Estimates for ideal, clean interfaces

MgAl2C2(0001)/rhombohedral InSe(0001) was studied in surrogate r²SCAN+rVV10, where its work of separation equals 0.39 J/m².
ScPt(110)/BeO(11-20) was studied in surrogate r²SCAN+rVV10 (remark: this method failed a lab check: work of separation), where its work of separation equals 0.78 J/m².
Fe(110) on SrMoO4(112) (scheelite structure) was studied in surrogate r²SCAN+rVV10 (remark: this method failed a lab check: a work of adhesion's change between two substrates), where its work of separation equals 1.2 J/m².
SrNbO3(100)/CuGaS2(101) was studied in surrogate r²SCAN+rVV10 (remark: this method failed a lab check: work of separation), where its work of separation equals 1.66 J/m².